C28H16Cu2F8N2O10 in P-1 by ML-r2SCAN+rVV10 → estimated gap slope with log volume 0.13 eV
C28H16Cu2F8Na2O10 in P-1 by ML-r2SCAN+rVV10 → estimated gap slope with log volume 0.17 eV
Pt4V2MgGd2O14 in P1 by ML-r2SCAN+U → estimated gap slope with log volume -0.70 eV
MoNi3O6 in C2/m by ML-DFT (r2SCAN) → estimated gap slope with log volume 1.91 eV
Sr7Si4Sn2O19 in P2/m by ML-DFT (r2SCAN) → estimated gap slope with log volume -7.15 eV
CeLaSe2S in P-1 by ML-DFT (r2SCAN) → estimated gap slope with log volume 4.22 eV
Y2Dy4As8P4O39 in P2_1 by ML-r2SCAN+rVV10 (remark: 4f levels left out) → estimated gap slope with log volume -2.34 eV
AlLiSi5N8 in Cmc2_1 by ML-DFT (r2SCAN) → estimated gap slope with log volume -5.28 eV